Estimates, from a fitted model

Columns: ML-estimated Young's modulus [gigapascals]; ML-estimated heat conductivity [W/(cm K)]; ML-estimated highest optical phonon frequency [cm⁻¹]; ML-estimated formation enthalpy [eV/atom]
calcium iron germanide CaFe$_2$Ge$_2$ 110 0.057 285 -0.36
lithium cobalt vanadium oxide LiCoVO$_4$ 120 0.0267 872 -2.16
CsTa0.75Nb0.25F6 19 0.0096 710 -3.38
titanium manganese oxide TiMnO$_4$ 230 0.058 778 -2.54
intermetallic V$_3$Pt$_2$ 240 0.112 295 -0.42
intermetallic Fe$_{0.7}$Ir$_{0.3}$ 210 0.298 275 -0.08
SmAl4Co 170 0.100 386 -0.51
bismuth tantalum oxide Bi$_3$TaO$_7$ 120 0.0097 838 -1.85
Er$_{0.667}$Yb$_{0.667}$Lu$_{0.667}$Ge$_{0.12}$Si$_{1.88}$O$_7$ 200 0.0408 1061 -3.50
intermetallic Ti$_{0.92}$In$_{0.08}$ 130 0.067 275 -0.08
intermetallic RuNi$_3$ 250 0.63 260 0.05
ZrSb 140 0.104 227 -0.90
hafnium chromium nitride Hf$_{0.05}$Cr$_{0.95}$N 440 0.120 597 -0.76
vanadium germanide VGe$_2$ (space group P6$_4$22) 260 0.110 287 -0.17
potassium neodymium zinc telluride KNdZnTe$_3$ 33 0.0093 184 -1.23
zirconium cobalt carbide ZrCo$_{0.194}$C$_{0.776}$ 280 0.152 571 -0.92